Crystal  Space group  Case  Theory  Remark  Result
In(001) contact to SnS2 monolayer  -  -  ML-r2SCAN+rVV10 with HSE06 band edges  this method failed a lab check  electron barrier height 0.20 eV
melt-quenched amorphous In38Ga37Zr25  -  -  ML-r²SCAN  a learned potential made the glass  energy of formation from the elements -0.14 eV/atom
Hf3Ga4PdSe12  P4/nmm  temperature: 300  ML-r²SCAN  -  directionally averaged lattice thermal conductivity κl at 300 K for a monoisotopic composition (Peierls–Boltzmann equation, r2SCAN) 2.17 W/m-K
SrAl2Ge6O16  P-1  -  an ML model of an optimally tuned hybrid  -  predicted band gap 6.57 eV